Machine-learning estimates, not calculations

We ran ML-r2SCAN+rVV10 on gallium antimonide (100) on top of cadmium silicon arsenide (101) and found that its W_sep is 0.75 J/m^2.
When Pm-3m ScAl3(110) on P63/mmc Nb2GaC(0001) is calculated with ML-r2SCAN+rVV10, the W_sep is 3.62 J/m^2.
We ran ML-r2SCAN+rVV10 on Pbam Ca2SnO4(010) on I4/mmm Ba2ZnN2(110) and found that its W_sep is 1.48 J/m^2.
We ran ML-r2SCAN+rVV10 on silicon ditelluride (10-10) on top of pentamolybdenum trisilicide (110) and found that its W_sep is 2.95 J/m^2.